Surrogate-model predictions

cubic V (110) on a rhombohedral KLaO2 (0001) substrate by ML-estimated r2SCAN+rVV10 (remark: this method failed a lab check: work of separation) => work of separation 0.43 J/m²
cubic V3Sb (100) on a rhombohedral NaLuS2 (10-14) substrate by ML-estimated r2SCAN+rVV10 (remark: this method failed a lab check: work of separation) => work of separation 1.16 J/m²
orthorhombic Ir2Si (001) on an orthorhombic YGe3 (001) substrate by ML-estimated r2SCAN+rVV10 => work of separation 3.09 J/m²
hexagonal AuSn (0001) on a tetragonal Pt2Si (100) substrate by ML-estimated r2SCAN+rVV10 => work of separation 2.17 J/m²
orthorhombic SrZnO2 (001) on a cubic K2Te (111) substrate by ML-estimated r2SCAN+rVV10 => work of separation 0.5 J/m²
Cu(001) on Nb2O5(110) (B-type pentoxide structure) by ML-estimated r2SCAN+rVV10 (remark: this method failed a lab check: a work of adhesion's change between two substrates) => work of separation 1.1 J/m²
tetragonal WSi2 (110) on a rhombohedral AgInO2 (01-12) substrate by ML-estimated r2SCAN+rVV10 (remark: this method failed a lab check: work of separation) => work of separation 1.81 J/m²
monoclinic Ta2Se3 (10-1) on a tetragonal TaO2 (110) substrate by ML-estimated r2SCAN+rVV10 => work of separation 0.56 J/m²
cubic SrTe (100) on a cubic RuGe (100) substrate by ML-estimated r2SCAN+rVV10 => work of separation 1.41 J/m²
I4/mcm Mo2B(211) on Fm-3m NaBr(100) by ML-estimated r2SCAN+rVV10 (remark: this method failed a lab check: work of separation) => work of separation 0.67 J/m²
rutile-structured ZnF2 (100)–Ag (001) interface by ML-estimated r2SCAN+rVV10 (remark: this method has passed no lab check, and failed one on pairs that react) => work of separation 0.48 J/m²
I4/mmm OsAl2(001) on C2/m MgV2O6(001) by ML-estimated r2SCAN+rVV10 => work of separation 2.17 J/m²
Ti(0001) on In2O3(01−12) (corundum structure) by ML-estimated r2SCAN+rVV10 (remark: this method failed a lab check: a work of adhesion's change between two substrates) => work of separation 4.98 J/m²
I41md NbAs(101) on I-42d AgGaS2(110) by ML-estimated r2SCAN+rVV10 (remark: this method failed a lab check: work of separation) => work of separation 1.73 J/m²
orthorhombic CuTe (001) on a rhombohedral YOF (0001) substrate by ML-estimated r2SCAN+rVV10 (remark: this method failed a lab check: work of separation) => work of separation 0.29 J/m²
hexagonal Ti3SiC2 (0001) on a cubic AuZn (110) substrate by ML-estimated r2SCAN+rVV10 => work of separation 3.86 J/m²
orthorhombic SiSe2 (010) on a tetragonal HfSiO4 (110) substrate by ML-estimated r2SCAN+rVV10 => work of separation 0.24 J/m²
trigonal CaCd2As2 (0001) on a cubic GaN (110) substrate by ML-estimated r2SCAN+rVV10 => work of separation 0.93 J/m²
hexagonal WC (11-20) on a tetragonal FePt (100) substrate by ML-estimated r2SCAN+rVV10 => work of separation 4.74 J/m²
tetragonal W5Si3 (101) on a tetragonal Mo5Si3 (101) substrate by ML-estimated r2SCAN+rVV10 => work of separation 5.68 J/m²
monoclinic Hf2Te (001) on a cubic PrPt2 (100) substrate by ML-estimated r2SCAN+rVV10 => work of separation 1.97 J/m²
I4/mmm Pt2Si(100) on R-3m RbSmO2(10-11) by ML-estimated r2SCAN+rVV10 (remark: this method failed a lab check: work of separation) => work of separation 0.64 J/m²
orthorhombic NbB (010) on an orthorhombic Ag2BaSnSe4 (001) substrate by ML-estimated r2SCAN+rVV10 (remark: this method failed a lab check: work of separation) => work of separation 2.47 J/m²
hexagonal Ti2GaN (0001) on a hexagonal Hf5Si3 (10-10) substrate by ML-estimated r2SCAN+rVV10 => work of separation 4.6 J/m²